Estimated by a model fitted to DFT

Formula & Space group & System & Functional & Result \\
\hline
wurtzite AlN & P63mc & Sn on Al's site next to a vacancy of Al & ML-predicted HSE06 & binding energy E$_b$ (> 0 is attractive) for Sn$_{Al}^{•}$ + V$_{Al}^{•}$ -> (Sn$_{Al}$–V$_{Al}$)$^{••}$ -0.43 eV \\
anatase TiO2 & I41/amd & C on O's site next to interstitial H & ML-HSE06 & binding energy E$_b$ (> 0 is attractive) for C$_{O}^{••}$ + H$_{i}^{•}$ -> (C$_{O}$–H$_{i}$)$^{•••}$ 0.47 eV \\
zircon (ZrSiO$_4$) & - & defect pair of Cd substituting for Zr and a Zr self-interstitial & estimated HSE06 & binding energy E$_b$ (> 0 is attractive) for neutral defects 10.75 eV \\
sapphire (Al$_2$O$_3$) & - & defect pair of Be substituting for Al and Ta substituting for Al & surrogate HSE06 & binding energy E$_b$ (> 0 is attractive) for Be$_{Al}$′ + Ta$_{Al}^{•}$ -> (Be$_{Al}$–Ta$_{Al}$)$^{×}$ 0.8 eV \\
3C-SiC & F-43m & Be on Si's site next to Bi on C's site & ML-predicted HSE06 & binding energy E$_b$ (> 0 is attractive) for Be$_{Si}^{×}$ + Bi$_{C}^{••}$ -> (Be$_{Si}$–Bi$_{C}$)$^{••}$ 2.85 eV \\
HfZrO4 & Pc & K on Zr's site next to Mg on Hf's site, an ordered alloy & surrogate HSE06 & binding energy E$_b$ (> 0 is attractive) for K$_{Zr}$′′′ + Mg$_{Hf}$′′ -> (K$_{Zr}$–Mg$_{Hf}$)′′′′′ -0.62 eV \\
HfO$_2$ & Pca2$_1$, no. 29 & defect pair of F substituting for O and a N interstitial & surrogate HSE06 & binding energy E$_b$ (> 0 is attractive) for neutral defects 3.53 eV \\
β-Ga$_2$O$_3$ & - & defect pair of Li substituting for Ga and a missing Ga atom & estimated HSE06 & binding energy E$_b$ (> 0 is attractive) for Li$_{Ga}$′′ + V$_{Ga}$′′′ -> (Li$_{Ga}$–V$_{Ga}$)′′′′′ -1.68 eV \\
2H-WSe2 & P63/mmc & F on Se's site next to O on Se's site & ML-HSE06 & binding energy E$_b$ (> 0 is attractive) for F$_{Se}^{×}$ + O$_{Se}^{×}$ -> (F$_{Se}$–O$_{Se}$)$^{×}$ 0.37 eV \\
antiferrodistortive SrTiO$_3$ & - & defect pair of Na substituting for Ti and Zn substituting for Ti & estimated HSE06 & binding energy E$_b$ (> 0 is attractive) for neutral defects 0.75 eV \\
rhombohedral LaAlO$_3$ & R$\bar{3}$c, no. 167 & defect pair of Y substituting for Al and a Co interstitial & estimated HSE06 & binding energy E$_b$ (> 0 is attractive) for Y$_{Al}^{×}$ + Co$_{i}^{•}$ -> (Y$_{Al}$–Co$_{i}$)$^{•}$ 0.21 eV \\
wurtzite BeO & P6$_3$mc, no. 186 & defect pair of Ga substituting for Be and Y substituting for Be & ML-predicted HSE06 & binding energy E$_b$ (> 0 is attractive) for Ga$_{Be}$′′′ + Y$_{Be}$′ -> (Ga$_{Be}$–Y$_{Be}$)′′′′ 0.6 eV \\
diamond (C) & - & defect pair of substitutional Ge and substitutional Se & ML-HSE06 & binding energy E$_b$ (> 0 is attractive) for Fermi energy at the valence band edge -1.09 eV \\
zinc-blende ZnS & - & defect pair of Ga substituting for Zn and Sn substituting for Zn & surrogate HSE06 & binding energy E$_b$ (> 0 is attractive) for Ga$_{Zn}$′ + Sn$_{Zn}^{×}$ -> (Ga$_{Zn}$–Sn$_{Zn}$)′ 0.57 eV \\
Si2N2O & Cmc21 & Mg on Si's site next to N on O's site & ML-estimated HSE06 & binding energy E$_b$ (> 0 is attractive) for neutral defects 1.58 eV \\
alpha-SnO & P4/nmm, no. 129 & defect pair of As substituting for O and Na substituting for Sn & ML-estimated HSE06 & binding energy E$_b$ (> 0 is attractive) for As$_{O}$′ + Na$_{Sn}$′ + 2 h⁺ -> (As$_{O}$–Na$_{Sn}$)$^{×}$ 0.64 eV \\
molybdenite (MoS$_2$) & P6$_3$/mmc, no. 194 & defect pair of O substituting for S and a F interstitial & surrogate HSE06 & binding energy E$_b$ (> 0 is attractive) for O$_{S}^{×}$ + F$_{i}$′ -> (O$_{S}$–F$_{i}$)′ 0.34 eV \\
c-BAs & - & defect pair of Si substituting for As and Ti substituting for B & ML-estimated HSE06 & binding energy E$_b$ (> 0 is attractive) for neutral defects 1.73 eV \\
bixbyite In$_2$O$_3$ & Ia$\bar{3}$, no. 206 & defect pair of a missing In atom and a C interstitial & ML-predicted HSE06 & binding energy E$_b$ (> 0 is attractive) for V$_{In}$′′′ + C$_{i}^{••}$ -> (V$_{In}$–C$_{i}$)′ 5.12 eV \\
zincite (ZnO) & - & defect pair of Sn substituting for Zn and a Ni interstitial & estimated HSE06 & binding energy E$_b$ (> 0 is attractive) for Sn$_{Zn}^{•}$ + Ni$_{i}^{×}$ + e⁻ -> (Sn$_{Zn}$–Ni$_{i}$)$^{×}$ 0.54 eV \\
alpha-GaN & - & defect pair of Be substituting for Ga and K substituting for Ga & ML-estimated HSE06 & binding energy E$_b$ (> 0 is attractive) for Fermi energy at mid-gap 0.22 eV \\
zinc-blende SiGe & - & defect pair of Sc substituting for Si and Se substituting for Si, ordered arrangement of the alloy atoms & ML-predicted HSE06 & binding energy E$_b$ (> 0 is attractive) for Sc$_{Si}$′ + Se$_{Si}^{•}$ -> (Sc$_{Si}$–Se$_{Si}$)$^{×}$ 0.38 eV \\
alpha-quartz SiO2 & P3221 & Si on O's site next to interstitial Na & ML-estimated HSE06 & binding energy E$_b$ (> 0 is attractive) for Si$_{O}$′′ + Na$_{i}^{•}$ -> (Si$_{O}$–Na$_{i}$)′ 3.07 eV \\
zinc-blende ZnTe & - & defect pair of Br substituting for Te and Cl substituting for Te & ML-HSE06 & binding energy E$_b$ (> 0 is attractive) for Fermi energy at mid-gap -0.02 eV \\
α-quartz GeO$_2$ & P3$_1$21, no. 152 & defect pair of Cl substituting for O and P substituting for Ge & ML-predicted HSE06 & binding energy E$_b$ (> 0 is attractive) for Fermi level at the host's own trapped hole's level -1 eV \\
periclase (MgO) & - & defect pair of C substituting for Mg and a missing Mg atom & estimated HSE06 & binding energy E$_b$ (> 0 is attractive) for C$_{Mg}^{••}$ + V$_{Mg}$′′ -> (C$_{Mg}$–V$_{Mg}$)$^{×}$ 2.72 eV \\
cubic Sc$_2$O$_3$ & Ia$\bar{3}$, no. 206 & defect pair of Ni substituting for Sc and Sn substituting for Sc & ML-predicted HSE06 & binding energy E$_b$ (> 0 is attractive) for Fermi energy at mid-gap 0.39 eV \\
zinc-blende CdTe & F$\bar{4}$3m, no. 216 & defect pair of Ta substituting for Cd and a missing Cd atom & ML-estimated HSE06 & binding energy E$_b$ (> 0 is attractive) for neutral defects 1.24 eV \\
β-Si$_3$N$_4$ & - & defect pair of B substituting for Si and Ga substituting for Si & ML-predicted HSE06 & binding energy E$_b$ (> 0 is attractive) for B$_{Si}$′ + Ga$_{Si}$′ -> (B$_{Si}$–Ga$_{Si}$)′′ -0.53 eV \\
2H-WS$_2$ & - & defect pair of Ge substituting for W and a N interstitial & surrogate HSE06 & binding energy E$_b$ (> 0 is attractive) for Fermi energy at the valence band edge 0.81 eV \\
CuAu-I ordered InGaAs$_2$ & - & defect pair of Ba substituting for Ga and P substituting for Ga, ordered arrangement of the alloy atoms & estimated HSE06 & binding energy E$_b$ (> 0 is attractive) for Ba$_{Ga}$′ + P$_{Ga}^{••}$ -> (Ba$_{Ga}$–P$_{Ga}$)$^{•}$ 0.87 eV \\
hafnon (HfSiO$_4$) & - & defect pair of As substituting for O and P substituting for Si & ML-predicted HSE06 & binding energy E$_b$ (> 0 is attractive) for Fermi energy at the conduction band edge -0.33 eV \\